Machine-learning estimates for known or invented materials:

[ML-DFT-r2SCAN] SbGd2Ni9 in R-3m, no. 166: ωp = 2.50 eV
[ML-DFT-r2SCAN] Co5TiAm2YO14 in Cm, no. 8: bulk modulus B0 = 199 GPa
[an ML model of the study of adsorption in HSE06+D4 (starting from r2SCAN's structures)] Nb2Zr2I3 (31-1) in C2/m, no. 12: energy change on oxygen adsorption using the HSE06 hybrid functional with Grimme's D4 dispersion = -1.46 eV
[ML-r2SCAN+U] Mg7Ba2F18 in P-1, no. 2 (remark: without LO-TO splitting): highest phonon wavenumber at q = 0 (without LO–TO splitting) = 554 1/cm
[ML-r2SCAN+rVV10 with HSE06 band edges] Sr2TiO4 (001)–Ir (111) interface: φBn = 1.28 eV
[ML-DFT-HSE06] gehlenite C2AS: predicted band gap = 6.20 eV
[ML-DFT-r2SCAN] a-Al2O3/Mo3La interface (remark: a learned potential made the glass): unrelaxed W_sep = 2.32 J/m²
[ML-DFT-r2SCAN] Pt alloyed with Hg (T = 450 K): Gibbs free energy of grain boundary segregation = -0.37 eV
[ML-DFT-HSE06] CdCu2GeTe2S2 in C2, no. 5, Sb dopant on a Ge site (remark: further charges may be stable): trap level Et − Ev (+/0) = 0.63 eV
[ML-r2SCANh] La2Mg2TiMoN6 in P21/c (remark: without LO-TO splitting): highest phonon wavenumber at q = 0 (without LO–TO splitting) = 753 1/cm
[ML-r2SCAN with HSE06 band edges] LiCa2C3H in P4/mbm, no. 127, P dopant on a C site, in the growth regime where the defect forms most readily (remark: further charges may be stable): ΔHf (EF = E_VBM + Eg/2) = 2.18 eV
[ML-DFT-HSE06] brunogeierite (GeFe2O4), (110) surface plane, from the bulk band edges: ionisation energy = 5.47 eV
[ML-r2SCAN+rVV10] CuAu(101) on S-ended Ti2SC(0001) (211 MAX structure) (remark: this method failed a lab check): ideal work of separation (W_sep) = 1.58 J/m²
[ML-r2SCAN+rVV10] a-N35W65 (2.463 g/cc) (remark: a learned potential made the glass): elastic modulus = 293 GPa
[ML-r2SCAN with hybrid band edges] a-TiO1.71Sb0.19/GaN interface (remark: a learned potential made the glass; this method failed a lab check): conduction-edge offset (Ti1O1.71Sb0.19 minus GaN) = 0.55 eV
[ML-r2SCAN with HSE06 band edges] TaAl3/c-BN (001) stack (remark: this method failed a lab check): φBn = 2.99 eV
[ML-HSE06 + SOC] Hg0.375Cd0.4375Mg0.1875S0.5625Se0.25Te0.1875/In0.625Al0.375P on GaAs(001) (remark: this method failed a lab check): band offset VBM(Hg0.375Cd0.4375Mg0.1875S0.5625Se0.25Te0.1875) − VBM(In0.625Al0.375P) = 0.15 eV
[ML-DFT-HSE06] NaFeI3·2H2O in Pcca, no. 54: high-frequency dielectric constant = 3.41
[ML-DFT-r2SCAN] amorphous SiO2/HfO2 with an oxide layer of 75% Yb and 25% Lu (remark: a learned potential made the glass; this method failed a lab check; the HfO2 is largely crystalline): threshold voltage shift = -0.262 V
[ML-r2SCAN+rVV10 with HSE06 band edges] R-3m CdCN2 (01-12) covered by Fm-3m RbCl (100): band offset VBM(RbCl) − VBM(CdCN2) = -1.96 eV
[ML-DFT-r2SCAN] Sc4Ti2Te3S3 in C2/m: ωp = 1.77 eV
[ML-DFT-r2SCAN] a-Si0.64P0.36OxNy (N/(N+O) = 0.58) (remark: a learned potential made the glass): static relative permittivity εr = 6.72
[ML-DFT-r2SCAN] Mn3Rh4Sb in P41212: bulk resistivity at room temperature = 27.2 uOhm cm
[ML-DFT-r2SCAN] Os12Cr3VTi8 in I4_1/amd, no. 141: shear modulus = 145 GPa
[ML-r2SCAN+U] NbLaCa2O6 in Fm-3m, no. 225: valence-band hole effective mass = 1.92 m0
[ML-DFT-r2SCAN] Cu3Pd4Y2 in P-3m1, no. 164: ωp = 4.15 eV
[ML-r2SCAN+rVV10] LaC (40-3) in C2/m, no. 12: E_surf = 0.82 J/m²
[ML-r2SCAN+rVV10] a-Si0.72P0.28OxNy (N/(N+O) = 0.65) (remark: a learned potential made the glass): density = 2.91 g/cm3
[ML-DFT-r2SCAN] V (vanadium) in P4_132, no. 213, yttrium dissolved at low concentration: impurity solution energy relative to its pure element = 2.40 eV
[ML-DFT-r2SCAN] SrPb(SeO4)2 in I-4: E_f = -1.43 eV per atom
[ML-r2SCAN+rVV10] I-42d AgAlS2(101) on Fm-3m CaO(100) (remark: this method failed a lab check): separation work = 0.86 J/m²
[ML-DFT-r2SCAN] RhMgSc2 in P4/mmm, no. 123: predicted band gap = 0.00 eV